Estimates only: a machine-learned model predicted what each named method would give, and no value below is a calculation or measurement. Some random noise has been added.

The ML-estimated HSE06 number for the defect-pair binding energy (all species neutral, positive for attraction) of the nearest-neighbour pair of a single As atom replacing O and interstitial Na in InGaZnO4 (P2/m) is 1.4 eV.
The entry for an overlayer of TiN(001) on Mo-ended CuAl2-type Mo2B(001) with 2.5e14 O atoms per square centimetre at the buried interface (remark: not checked against measurements) records the ML-estimated r2SCAN relaxed separation energy per unit area as 1.4 J/m2.
Applied to Cr(110)/niobium monoxide-type NbO(110) with an amount of Al equivalent to 1/4 ML between film and substrate (remark: not checked against measurements), ML-estimated r2SCAN gives the relaxed work of separation (impurity left on the energetically preferred surface) as about 3.1 J/m2.
For Ta at a site normally held by Si and an extra S atom between lattice sites in adjacent positions in the SiGe, ordered as zinc blende (the real alloy is random) lattice, the neutral-pair binding energy (positive when the pair is more stable than its separate neutral parts) at the ML-estimated HSE06 level of theory is about 2.2 eV.
For the energy of segregation (dopant at the optimal interface site minus dopant in the semiconductor) of interstitial Cl located at the Si(111)/Y boundary (remark: an idealized interface), ML-estimated r2SCAN yields -5.7 eV.
In this work, the relaxed film-substrate work of separation for CuAu(101) on FeB-type TiSi(210) with 5.5 Cl atoms per square nanometre where the two meet (remark: not checked against measurements) at the ML-estimated r2SCAN level is about 0.09 J/m².
The segregation energy (negative when the best interface site is more stable than a site inside the semiconductor) obtained with ML-estimated r2SCAN for the As_Si substitutional defect at an interface site in the PdGa5 (relaxed from COD 1522867)/Si(001) stack (remark: an idealized interface) is about -0.7 eV.
Applied to one In atom in place of a host Si atom at the buried interface of TiCu2Al-covered Si(111) (remark: an idealized interface), ML-estimated r2SCAN gives the interfacial dopant segregation energy as -1.29 eV.
Within ML-estimated r2SCAN+rVV10, the interfacial work of separation (both surfaces relaxed, impurity retained by the one that binds it more strongly) for the K(110)/calcium hexaboride-type YB6(111) stack with 4.8 atoms/nm² of Cl between the layers (remark: this method has passed no lab check, and failed one on pairs that react) comes to about 1.1 J/m².
With the ML-estimated r2SCAN functional, the interface segregation energy for one Ag atom in an interstitial position at the interface of Ge(111) with an overlayer of Ru (hcp) (remark: an idealized interface) works out to about -1.67 eV.
ML-estimated r2SCAN+rVV10 predicts the relaxed separation energy per unit area for the interface between Mo(110) and Co-ended CoSi(111) (FeSi structure) containing C at a coverage of 1/4 ML (remark: this method has passed no lab check, and failed one on pairs that react) to be 4.23 J/m2.
ML-estimated HSE06 predicts the binding energy for a complex of La at a site normally held by Al and interstitial Hf at nearest-neighbour separation in AlAs (F-43m) (remark: all defects neutral) to be 1.12 eV.
With exchange and correlation described by ML-estimated HSE06, the neutral binding energy (referenced to the two isolated neutral defects, positive if pairing is favoured) for interstitial Sc paired with the F interstitial at nearest-neighbour distance in Si is 0.9 eV.
If ML-estimated HSE06 is used for quartz-type GeO2 with interstitial Al sitting right next to Te occupying one O site, the resulting neutral binding energy (referenced to the two isolated neutral defects, positive if pairing is favoured) is -1.0 eV.
